According to ML-r2SCAN with hybrid band edges, amorphous Tb0.9Ti0.1O0.94N0.4 on monolayer WSe2 (remark: a learned potential made the glass; this method failed a lab check; 4f levels left out) has a conduction band offset (Tb0.9Ti0.1O0.94N0.4 minus WSe2) of 2.20 eV.
According to ML-r2SCAN with hybrid band edges, the 1L-WSe2–a-Ta0.8Hf0.2O2.4 interface (remark: a learned potential made the glass; this method failed a lab check) has a conduction band offset (Ta0.8Hf0.2O2.4 minus WSe2) of 0.42 eV.